{"formula": "Ge4H11C4NO4", "sg": "Cm", "xc": "ML-r2SCAN+rVV10", "longitudinal sound speed [km/s]": 3.40}
{"formula": "AgAl5Se8", "sg": "P-42m", "xc": "ML-r2SCAN+rVV10", "longitudinal sound speed [km/s]": 4.06}
{"formula": "Sc₂Ta₃Fe₈Mo₃", "sg": "#123", "xc": "ML-r2SCAN", "longitudinal sound speed [km/s]": 5.11}
{"formula": "Cr₈W", "sg": "#139", "xc": "ML-r2SCAN", "longitudinal sound speed [km/s]": 5.90}
{"formula": "Li₃Al", "sg": "#225", "xc": "ML-r2SCAN", "longitudinal sound speed [km/s]": 6.39}
{"formula": "FeAlSe₄", "sg": "#109", "xc": "ML-r2SCAN+U", "longitudinal sound speed [km/s]": 4.09}
{"formula": "Hf₃RhB₃", "sg": "#221", "xc": "ML-r2SCAN", "longitudinal sound speed [km/s]": 5.70}
{"formula": "YSnCrO5", "sg": "P21/c", "xc": "ML-r2SCAN+U", "longitudinal sound speed [km/s]": 6.84}